Approximate values from a learned model for known or invented materials

crystal & space group & theory & dip reflectivity R_dip [%] \\
\hline
Mo6ScC8 & No. 225 & ML-r2SCAN & 43.8 \\
BiCe2O2 & No. 139 & ML-r2SCAN & 22.6 \\
Bi2La2BaS & No. 99 & ML-r2SCAN+rVV10 & 31.4 \\
Zn17ScBa & No. 160 & ML-r2SCAN & 62.0 \\
Zr3Cu4Zn4 & C2/m & ML-r2SCAN & 45.3 \\
AuCuAl10Ce & No. 69 & ML-r2SCAN & 66.1 \\
PtRu2Sc4Sb & No. 166 & ML-r2SCAN & 39.2 \\
LiHf12Cu8Pb3 & I4mm & ML-r2SCAN & 47.4 \\
Cu3Zr5B & No. 193 & ML-r2SCAN & 47.2 \\
Sc2MnC & Amm2 & ML-r2SCAN & 38.0 \\
Ni9Ta2SbP3 & No. 12 & ML-r2SCAN & 46.2 \\
Tb6GaSi2Se3 & C2/m & ML-r2SCAN & 30.2 \\
Fe2CaBaS6 & No. 119 & ML-r2SCAN & 22.7 \\
W2PtIrTi4 & No. 186 & ML-r2SCAN & 51.0 \\
MoTiGe & No. 62 & ML-r2SCAN & 49.9 \\
AgBe2GeTe4 & I-42m & ML-r2SCAN+rVV10 & 26.1 \\
Y2AlCdCu2 & Imm2 & ML-r2SCAN & 35.2 \\
MoAgGa2Zn4Ta2 & No. 115 & ML-r2SCAN & 46.8 \\
Ca3Zn4 & Cmcm & ML-r2SCAN & 59.1 \\
Au5Zn4 & No. 71 & ML-r2SCAN & 63.4 \\
Zn12Pt4Ba & No. 204 & ML-r2SCAN+rVV10 & 49.9 \\
CuPa6Si3Sb3S8 & No. 65 & ML-r2SCAN & 34.9 \\
Y2Mn4Si3Ge2Ru4 & No. 225 & ML-r2SCAN & 44.8 \\
AgPd12Hf3 & No. 123 & ML-r2SCAN & 50.7 \\
PtZn2Ag3 & No. 65 & ML-r2SCAN & 49.4 \\
Sc2MgTiN & P4/mmm & ML-r2SCAN & 42.0 \\
ordered SnTe0.75Se0.25 & No. 65 & ML-r2SCAN+rVV10 & 66.9 \\
Al3AgCa & No. 107 & ML-r2SCAN & 54.5 \\
CoZr3Rh4 & Pmmm & ML-r2SCAN & 49.1 \\
Ba4BBi5 & P4/mmm & ML-r2SCAN & 34.4 \\
Ru4Cu3MgNd16 & No. 129 & ML-r2SCAN & 53.8 \\
BeRuAg4 & No. 123 & ML-r2SCAN & 57.5 \\